Estimated by a model fitted to DFT

Formula; Symmetry; Case; Theory; Remark; Result
3C-SiC; F-43m; B substituting for C beside Au replacing a C atom; estimated HSE06; shallow levels aren't counted; ε(+1/0) − E_V 0.66 eV
Hf0.5Zr0.5O2 in hafnia's polar orthorhombic form, with Hf and Zr in alternate (001) planes; -; W on Zr's site next to interstitial Mn; surrogate HSE06; shallow levels aren't counted; (-4/-5) level measured from the valence band maximum 5.51 eV